Surrogate-model predictions

1. 4H-SiC, Ga-on-C substitution adjacent to a single Ti atom replacing Si: ML-HSE06 binding energy (positive if they attract) (between neutral defects) 0.62 eV
2. monoclinic HfO2, copper atom occupying a hafnium site next to a fluorine atom at an interstitial site: ML-predicted HSE06 binding energy for all-neutral constituents 1.36 eV